Rough figures, taken from calculations and perturbed at random

compound	symmetry	system	method	remark	result
rhombohedral LaAlO3	-	mobile interstitial W carrying total charge +2, unpaired electrons: 2	approximate HSE06	If the spin changes on the way, to 0 unpaired electrons, the barrier in r2SCAN could be as low as 1.05 eV, or lower if opposite spins part; If the spin changes on the way, to 0 unpaired electrons, the barrier in HSE06 could be as low as 1.02 eV, or lower if opposite spins part	kinetic barrier to long-range diffusion (along [1 2 -1]) 1.82 eV
zinc-blende ZnTe	-	+3 state of interstitial La	approximate HSE06	The r2SCAN search in the smaller supercell gave a path whose top lies 0.3 eV above this path's highest saddle in that same cell	migration barrier (in all three dimensions) 0.3 eV
HfO2 (hafnium oxide)	Pca2_1, no. 29	interstitial vanadium diffusion, polar orthorhombic, q = +5	approximate DFT-r2SCAN	-	barrier to migration in the [0 0 1] direction 2.12 eV
SiC	-	interstitially diffusing Au in the +1 charge state, 3C	approximate r2SCAN	-	migration barrier (in all three dimensions) 1.66 eV
La2O3	-	Pd on interstitial sites in charge state +2, hexagonal	approximate r2SCAN	-	migration energy (within the (0 0 1) plane) 1.89 eV